A fitted model's guesses for real and hypothetical materials:

## HgBeS₂ (Pmn2₁)
ML-r2SCAN results
strongest IR peak position: 481 cm⁻¹